A fitted model's guesses (not first-principles results).

Q: What does ML-r²SCAN+rVV10 give for amorphous Zn59Ga27Sn14 oxide (remark: a learned potential made the glass)?
A: The formation energy E_f is -1.72 eV atom⁻¹.

Q: What does ML-r²SCAN+rVV10 give for amorphous La–Mg–Si–O–N (22.5 at.% La, 19.3 at.% Mg, 4.1 at.% Si, 40.1 at.% O and 14.1 at.% N) (remark: a learned potential made the glass)?
A: The formation energy E_f is -2.71 eV atom⁻¹.

Task: estimate the ML-r²SCAN+rVV10 result for amorphous GeSiTeSe (atomic ratio Ge:Si:Te:Se = 9:12:53:26) (remark: a learned potential made the glass).
Answer: formation energy E_f -0.07 eV atom⁻¹

Q: What does ML-r²SCAN+rVV10 give for amorphous AsTeS (atomic ratio As:Te:S = 7:22:71) (remark: a learned potential made the glass)?
A: The formation energy E_f is 0.11 eV atom⁻¹.

Q: What does ML-r²SCAN+rVV10 give for amorphous In17.8Sn15.6Ge2.9O63.7 (remark: a learned potential made the glass)?
A: The formation energy E_f is -1.77 eV atom⁻¹.

Q: What does ML-r²SCAN+rVV10 give for amorphous Ta47N42Nb11 oxide (remark: a learned potential made the glass)?
A: The formation energy E_f is -2.46 eV atom⁻¹.

Q: What does ML-r²SCAN+rVV10 give for amorphous In20.4Si7.3Sn5.4Zn5.4O61.5 (remark: a learned potential made the glass)?
A: The formation energy E_f is -2.00 eV atom⁻¹.

Q: What does ML-r²SCAN+rVV10 give for Al7Ga2Ge glass (remark: a learned potential made the glass)?
A: The formation energy E_f is 0.04 eV atom⁻¹.